Within ML-r2SCAN, the (10-11) surface of Ba3Si6O12N2 in P-3 (from the bulk band edges) is found to have an ionization energy of 6.71 eV.